Surrogate-model predictions

Q: What does ML-predicted HSE give for a complex of O-site Te and the vanadium interstitial in β-gallia in C2/m, #12 (remark: shallow levels aren't counted)?
A: The transition level above valence band (+6/+5) is 0.1 eV.

Task: estimate the ML-estimated HSE result for the Al_C–H_i center in 4H-silicon carbide (remark: shallow levels aren't counted).
Answer: transition level above valence band (+1/0) 0.75 eV